Estimates, from a fitted model

For each compound: ML-estimated melting point [K]; ML-estimated average atomic volume [Å³]; ML-estimated heat conductivity [W/(m K)]; ML-estimated bulk modulus B [gigapascals]; ML-estimated enthalpy of formation from the elements [eV/at.]
La2Sc3S2Cl11 1012, 24.5, 1.10, 35.7, -2.50
KBi 815, 39.1, 4.20, 16.6, -0.44
Sb2P 859, 25.9, 10.5, 41.5, -0.01
YbIn<sub>2</sub> 1262, 26.4, 9.9, 52, -0.50
Be<sub>3</sub>Co 1703, 8.41, 61, 151, -0.22
DyTa<sub>3</sub>Cr<sub>6</sub>Co<sub>5</sub> 1776, 13.80, 5.5, 199, -0.12
HfCu2 1439, 14.97, 23.7, 133, -0.18
TiRu2C (Fm-3m) 2256, 11.79, 33.0, 294, -0.56
H<sub>4</sub>C<sub>4</sub>BrN<sub>3</sub> 428, 11.89, 2.25, 9.2, 0.16
MnInPt 1450, 17.92, 19.0, 103, -0.48
Ag2WO3 1273, 13.68, 2.05, 97, -1.20
Sr<sub>2</sub>Co(YO<sub>3</sub>)<sub>2</sub> 2060, 14.09, 2.04, 122, -3.14
LuWC<sub>2</sub> (No. 38) 2777, 12.19, 16.2, 234, -0.47
Tl3SbSe3 (R3m) 630, 29.5, 0.318, 19.2, -0.35
Cu<sub>0.9</sub>Fe<sub>0.1</sub> 1148, 11.94, 75, 139, 0.06
Tm3La13O24 2471, 17.17, 3.01, 126, -3.78
Cs<sub>8</sub>CeO<sub>6</sub> 1003, 27.8, 0.76, 28.0, -1.82
CuI2 649, 32.1, 1.48, 17.6, -0.23
ZrOF2 1803, 12.12, 5.00, 106, -4.01
PSrTe<sub>3</sub> 1046, 32.5, 0.78, 27.3, -0.79
P<sub>2</sub>FeS<sub>4</sub> 868, 19.85, 3.46, 30.3, -0.36
K3LaCl6 939, 32.2, 1.04, 17.4, -2.43
CaCd 1104, 28.0, 69, 35.2, -0.35
AsCl<sub>5</sub> (arsenic pentachloride) 248, 28.9, 1.33, 7.6, -0.59